Estimated by a model fitted to DFT

fcc copper(100) grown on cubic copper(I) bromide (111)A / ML-r2SCAN+rVV10 (remark: this method failed a lab check: work of separation) / work of separation per unit area: 1.2 J m⁻²
F-43m InAs(110) on F-43m LiZnN(110) / ML-r2SCAN+rVV10 / work of separation per unit area: 0.74 J m⁻²
pyrochlore bismuth iridate (100) grown on bcc tungsten(110) / ML-r2SCAN+rVV10 / work of separation per unit area: 3.34 J m⁻²
mullite-type Bi2Al4O9(100) grown on cubic copper tantalum selenide (110) / ML-r2SCAN+rVV10 / work of separation per unit area: 1.23 J m⁻²
L12 NbRh3(100) grown on C15 ScNi2(110) / ML-r2SCAN+rVV10 / work of separation per unit area: 4.48 J m⁻²
tetragonal tin(101) grown on orthorhombic hafnium monosilicide (001) / ML-r2SCAN+rVV10 / work of separation per unit area: 1.9 J m⁻²
Fm-3m LiBr(100) on Pnma CaSnO3(100) / ML-r2SCAN+rVV10 / work of separation per unit area: 0.65 J m⁻²
cubic rubidium hydride (110) grown on hexagonal SrAs(10-10) / ML-r2SCAN+rVV10 / work of separation per unit area: 0.79 J m⁻²
bcc sodium(110) grown on hexagonal SrAg5(11-21) / ML-r2SCAN+rVV10 / work of separation per unit area: 1.05 J m⁻²
bcc niobium(111) grown on cubic ZrRu(100) / ML-r2SCAN+rVV10 / work of separation per unit area: 5.15 J m⁻²
cubic Ni3Ge(111) grown on hexagonal magnesium(0001) / ML-r2SCAN+rVV10 / work of separation per unit area: 2.45 J m⁻²
Fm-3m TaN(100) on P42/mnm ZnSb2O6(100) / ML-r2SCAN+rVV10 (remark: this method failed a lab check: work of separation) / work of separation per unit area: 3.28 J m⁻²
Pm-3m CuAu3(110) on P63/mmc InGaO3(11-20) / ML-r2SCAN+rVV10 (remark: this method failed a lab check: work of separation) / work of separation per unit area: 1.39 J m⁻²
Pbcn V2C(110) on Fm-3m DyH2(110) / ML-r2SCAN+rVV10 / work of separation per unit area: 3.09 J m⁻²
orthorhombic cobalt digermanide (111) grown on bcc sodium(100) / ML-r2SCAN+rVV10 / work of separation per unit area: 1.33 J m⁻²
orthorhombic lead chloride (100) grown on tetragonal lead chlorofluoride (001) / ML-r2SCAN+rVV10 / work of separation per unit area: 0.36 J m⁻²